The ML-estimated forbidden gap of BiHNCl is usually quoted as 1.86 electron volts. The ML-estimated forbidden gap of PbIn$_3$LiSe$_6$ is usually quoted as 1.84 electron volts.